A fitted model's guesses for known or invented materials

tetragonal KN₃(101) covered by tetragonal AgInSe₂(101); ML-r2SCAN+rVV10 (remark: this method failed a lab check); work of separation: 0.42 J m⁻²